Estimates from a network trained on simulations (not first-principles results)

Within ML-r2SCAN+rVV10 with HSE06 band edges, an In atom occupying a Te lattice site in ZnTe (zinc telluride) (remark: further charges may be stable) is found to have a (0/+) defect level above the top of the valence band of 0.83 eV.
The Cs self-interstitial in CsAuS2 [P4/mbm, No. 127] was studied in ML-HSE06 (remark: further charges may be stable), where its (0/+) defect level above the top of the valence band equals 1.75 eV.
Within ML-HSE06, a Ce atom occupying a Zn lattice site in ZnSiP2 (zinc silicon phosphide) [I-42d, No. 122] (remark: further charges may be stable) is found to have a (0/+) defect level above the top of the valence band of 1.85 eV.
Within ML-r2SCAN+rVV10 with HSE06 band edges, As on Ge's site in PdGeO4 [C2/m] (remark: further charges may be stable) is found to have a (0/+) defect level above the top of the valence band of 2.22 eV.
Within ML-HSE06, Br on O's site in InGaO3 [P63/mmc] (remark: further charges may be stable) is found to have a (0/+) defect level above the top of the valence band of 3.27 eV.
Antisite Te on the Al sublattice in MgAl2CdTe4S [P-1, No. 2] was studied in ML-HSE06 (remark: further charges may be stable), where its (0/+) defect level above the top of the valence band equals 0.98 eV.
Within ML-HSE06, a Si atom occupying a vanadium lattice site in V2O5 (vanadium pentoxide) [Cc, No. 9] (remark: further charges may be stable) is found to have a (0/+) defect level above the top of the valence band of 0.49 eV.
Within ML-HSE06, a Gd vacancy in GdAsO4 (gadolinium arsenate) [I41/a, No. 88] (remark: further charges may be stable) is found to have a (0/+) defect level above the top of the valence band of 1.21 eV.
Cl on O's site in Cs5BiMo4O16 [C2/c] was studied in ML-HSE06 (remark: further charges may be stable), where its (0/+) defect level above the top of the valence band equals 3.24 eV.
Cl on S's site in Zn2SSe [P-4m2] was studied in ML-HSE06 (remark: further charges may be stable), where its (0/+) defect level above the top of the valence band equals 2.75 eV.
Within ML-r2SCAN with HSE06 band edges, interstitial In in LuZn2In3O8 [Fd-3m] (remark: further charges may be stable) is found to have a (0/+) defect level above the top of the valence band of 3.21 eV.
Cl on O's site in Mg5ZnO6 [C2/m] was studied in ML-r2SCAN with HSE06 band edges (remark: further charges may be stable), where its (0/+) defect level above the top of the valence band equals 5.48 eV.
Within ML-HSE06, the Pd self-interstitial in Y2Pd2O5 [P42/m, No. 84] (remark: further charges may be stable) is found to have a (0/+) defect level above the top of the valence band of 1.97 eV.
Within ML-HSE06, antisite Nd on the Sb sublattice in NdGeSbO6 [P3m1, No. 156] (remark: further charges may be stable; 4f levels left out) is found to have a (0/+) defect level above the top of the valence band of 1.03 eV.
A Ni atom occupying a Dy lattice site in Sr2DyNbO6 [P21/c, No. 14] was studied in ML-r2SCAN with HSE06 band edges (remark: further charges may be stable; 4f levels left out), where its (0/+) defect level above the top of the valence band equals 1.58 eV.
Fe on Cd's site in Cu2CdSiTe2Se2 [Fmm2] was studied in ML-r2SCAN+rVV10 with HSE06 band edges (remark: further charges may be stable), where its (0/+) defect level above the top of the valence band equals 0.05 eV.